# Values estimated by a neural network (not calculations)

(110) triclinic BiNaSiO₅ surface in P1̄, triclinic by ML-r2SCAN => adsorption energy of O by r2SCAN 2.6 eV